# Machine-learning estimates (not first-principles results)

crystal, functional, remark, work of separation (WoS) [J/m2]
P2/c GdTaO4(11-1) on Cmce BaB2Se6(001), ML-r²SCAN+rVV10, this method failed a lab check, 0.44
Co2B(101) grown on SrSn(001), ML-r²SCAN+rVV10, this method failed a lab check, 2.21
TiB2(0001) grown on YGa2(11-20), ML-r²SCAN+rVV10, this method failed a lab check, 4.14
Pm-3n Cr3Si(110) on R-3c AlF3(01-12), ML-r²SCAN+rVV10, this method failed a lab check, 0.94
SnF3(110) grown on FeCo(110), ML-r²SCAN+rVV10, this method failed a lab check, 1.24
CoGe(100) grown on Ca2Ta2O7(110), ML-r²SCAN+rVV10, this method failed a lab check, 0.85
K2SiF6(110) grown on LaPt2(110), ML-r²SCAN+rVV10, this method failed a lab check, 0.74
I4/mmm SnF4(001) on R3m InGaZnO4(11-20), ML-r²SCAN+rVV10, this method failed a lab check, 0.32